Formula, Space group, System, Functional, Remark, (+/0) donor level above the valence band [eV]
InNi₄H₆C₄O₃, "P2₁/c, monoclinic", H vacancy defect (VH), ML-HSE, further charges may be stable, 0.36
anti-bixbyite magnesium nitride, -, Se at the N position (SeN), ML-r2SCAN with HSE06 band edges, further charges may be stable, 2.74